Formula; Space group; Method; Electron band mass [m₀]
ClO2Sr2Tl; #166; ML-DFT-r2SCAN; 0.82
C13H13NO2S; #4; ML-DFT-r2SCAN; 6.4
C17H14FAuO2Te; #2; ML-r²SCAN+rVV10; 4.1
BeP2Zn2; #60; ML-DFT-r2SCAN; 0.33
H8Li2RhY; #147; ML-DFT-r2SCAN; 0.61
AlFe3I8; #166; ML-r²SCAN+U+rVV10; 4.5
K3Zr2P5S18; Cc; ML-r²SCAN+rVV10; 5.0
Ba6Sr3Si3Ag6O20; P63mc; ML-DFT-r2SCAN; 2.44
CdLiRbSe2; #156; ML-r²SCAN+rVV10; 0.193
Be3Bi2Cl52Pa2Zr18; #143; ML-DFT-r2SCAN; 16.2
H22C18SN5O6F; #2; ML-r²SCAN+rVV10; 11.0
C16H20Mo6N6O22Be; P-1; ML-r²SCAN+rVV10; 8.2